Surrogate-model predictions

| formula | method | remark | result |
|---|---|---|---|
| tetragonal WSi2(101)/α-Tl(0001) | ML-estimated r²SCAN+rVV10 | - | interface separation energy 1.42 J/m² |
| fcc Cu(100)/orthorhombic CuSe2(001) | ML-estimated r²SCAN+rVV10 | - | interface separation energy 2.18 J/m² |
| tetragonal Ta2Si(211)/cubic LaPd3(111) | ML-estimated r²SCAN+rVV10 | - | interface separation energy 3.02 J/m² |
| hexagonal Mn5Ge3(10-10)/orthorhombic CaTi2O4(001) | ML-estimated r²SCAN+rVV10 | - | interface separation energy 1.56 J/m² |
| hexagonal Hf(0001)/cubic PbSe(100) | ML-estimated r²SCAN+rVV10 | this method failed a lab check: work of separation | interface separation energy 2.67 J/m² |
| α-Th(111)/monoclinic Pt3Si(110) | ML-estimated r²SCAN+rVV10 | - | interface separation energy 4.1 J/m² |
| B2 NdZn(100)/orthorhombic CsS(011) | ML-estimated r²SCAN+rVV10 | this method failed a lab check: work of separation | interface separation energy 1.25 J/m² |
| P63/mmc Ti2GaN(0001) on I-42d SiO2(001) | ML-estimated r²SCAN+rVV10 | this method failed a lab check: work of separation | interface separation energy 3.02 J/m² |
| face-centered cubic Rh(111)/hexagonal Pt2B(10-10) | ML-estimated r²SCAN+rVV10 | - | interface separation energy 4.14 J/m² |
| hexagonal Re(0001)/tetragonal Sr3SiO5(110) | ML-estimated r²SCAN+rVV10 | this method failed a lab check: work of separation | interface separation energy 1.25 J/m² |
| tetragonal Mo2N(100)/cubic GaAs(110) | ML-estimated r²SCAN+rVV10 | this method failed a lab check: work of separation | interface separation energy 1.64 J/m² |
| P213 RhSi(100) on Fm-3m K2PdCl6(100) | ML-estimated r²SCAN+rVV10 | this method failed a lab check: work of separation | interface separation energy 0.96 J/m² |
| matlockite-type CaHBr(001)/hexagonal WS2(0001) | ML-estimated r²SCAN+rVV10 | - | interface separation energy 0.23 J/m² |
| P-6m2 WC(10-11) on P4/mmm CoPt(101) | ML-estimated r²SCAN+rVV10 | - | interface separation energy 4.24 J/m² |
| cubic YB6(111)/hexagonal Cr2AlC(0001) | ML-estimated r²SCAN+rVV10 | - | interface separation energy 4.72 J/m² |
| Fd-3m TiW(110) [bcc (110)] on F-43m GaN(110) | ML-estimated r²SCAN+rVV10 | this method failed a lab check: work of separation | interface separation energy 3.9 J/m² |
| tetragonal CoPt(001)/tetragonal Co2B(110) | ML-estimated r²SCAN+rVV10 | - | interface separation energy 4.13 J/m² |
| CoAl(110)/YF3(010) stack | ML-estimated r²SCAN+rVV10 | this method failed a lab check: a work of adhesion's change between two substrates | work of interfacial separation per unit area 0.31 J/m² |
| tetragonal Ga2Te5(100)/InSe(0001) [P63/mmc] | ML-estimated r²SCAN+rVV10 | - | interface separation energy 0.19 J/m² |
| L12 VRh3(100)/hexagonal ScB2(0001) | ML-estimated r²SCAN+rVV10 | - | interface separation energy 6.24 J/m² |
| face-centered cubic Rh(111)/TaN(10-10) [P-62m] | ML-estimated r²SCAN+rVV10 | - | interface separation energy 4.48 J/m² |
| tetragonal TaAs(103)/B2 NdHg(110) | ML-estimated r²SCAN+rVV10 | - | interface separation energy 1.94 J/m² |
| cubic LaPd3(110)/hexagonal NbB2(0001) | ML-estimated r²SCAN+rVV10 | - | interface separation energy 4.12 J/m² |
| P-3m1 Sc2C(0001) on Fd-3m MgAl2O4(100) | ML-estimated r²SCAN+rVV10 | this method failed a lab check: work of separation | interface separation energy 2.91 J/m² |